Estimated by a model fitted to DFT

At the estimated r2SCAN+rVV10 level, P42/mnm SnO2(100) on F-43m AlP(110) shows a work of separation of 2.22 J/m².
According to estimated r2SCAN+rVV10, the I4/mmm MoSi2(101)/Pm-3m Na3OCl(110) interface (remark: this method failed a lab check: work of separation) has a work of separation of 1.35 J/m².
At the estimated r2SCAN+rVV10 level, the Cmcm CaTi2O4(001)/I4_1/amd Sn(110) interface shows a work of separation of 1.29 J/m².
According to estimated r2SCAN+rVV10, the P4/nmm BaHfN2(001)/I4_1/amd ScPO4(110) interface has a work of separation of 0.64 J/m².
According to estimated r2SCAN+rVV10, the P4/mbm Nb3Si2(110)/Pm-3m ThTe(110) interface has a work of separation of 2.59 J/m².
At the estimated r2SCAN+rVV10 level, Pmmn Cu3Al(100) on Cmm2 V2MoO8(010) (remark: this method failed a lab check: work of separation) shows a work of separation of 1.79 J/m².
At the estimated r2SCAN+rVV10 level, the Fm-3m LiCl(100)/Pnma SrSnO3(010) interface shows a work of separation of 0.75 J/m².
At the estimated r2SCAN+rVV10 level, the Pnma Ni2Si(100)/P-6m2 ZrTe(11-20) interface shows a work of separation of 2.66 J/m².
At the estimated r2SCAN+rVV10 level, the Im-3m V(100)/Cmcm InPO4(011) interface (remark: this method failed a lab check: work of separation) shows a work of separation of 2.72 J/m².
According to estimated r2SCAN+rVV10, the P4_2/mnm V8N(110)/I-42m Cu2ZnSiTe4(001) interface (remark: this method failed a lab check: work of separation) has a work of separation of 2.54 J/m².
According to estimated r2SCAN+rVV10, the Cmcm ZrSi2(001)/I4/mcm CuAl2(101) interface has a work of separation of 2.18 J/m².
At the estimated r2SCAN+rVV10 level, Fd-3m La2Zr2O7(110) on P6222 CrSi2(10-10) shows a work of separation of 1.44 J/m².
According to estimated r2SCAN+rVV10, Fm-3m Mg2Ge(111) on I4/mmm Nd2O2Te(103) has a work of separation of 0.83 J/m².
At the estimated r2SCAN+rVV10 level, the Im-3m Nb(110)/Cmcm TaB(010) interface shows a work of separation of 5.56 J/m².
According to estimated r2SCAN+rVV10, the Fm-3m ZrB12(110)/I4/mmm Ca2ZnN2(001) interface (remark: this method failed a lab check: work of separation) has a work of separation of 2.32 J/m².
At the estimated r2SCAN+rVV10 level, the P4_2/mnm SnO2(100)/F-43m BeTe(110) interface shows a work of separation of 1.06 J/m².
According to estimated r2SCAN+rVV10, the P6_422 TaSi2(10-11)/Fm-3m LiI(111) interface (remark: this method failed a lab check: work of separation) has a work of separation of 0.5 J/m².
According to estimated r2SCAN+rVV10, P-3m1 SiTe2(0001) on P-3m1 SnS2(0001) (remark: this method failed a lab check: work of separation) has a work of separation of 0.3 J/m².
At the estimated r2SCAN+rVV10 level, the Im-3m Nb(110)/Fd-3m SrPd2(100) interface shows a work of separation of 3.19 J/m².
At the estimated r2SCAN+rVV10 level, the P6_222 TaGe2(0001)/P4_2/mbc SeO2(100) interface (remark: this method failed a lab check: work of separation) shows a work of separation of 1.37 J/m².
At the estimated r2SCAN+rVV10 level, the Im-3m Nb(110)/Im-3m Li(110) interface shows a work of separation of 1.75 J/m².
At the estimated r2SCAN+rVV10 level, the Cmcm ScGe(111)/Pnma ZrGe(110) interface shows a work of separation of 1.98 J/m².
At the estimated r2SCAN+rVV10 level, the Pm-3m YbHg(110)/Pnma Co2Si(100) interface shows a work of separation of 3 J/m².
At the estimated r2SCAN+rVV10 level, the P6_3/mmc LaSeF(10-12)/P-3m1 Ge2As2Te5(0001) interface shows a work of separation of 0.43 J/m².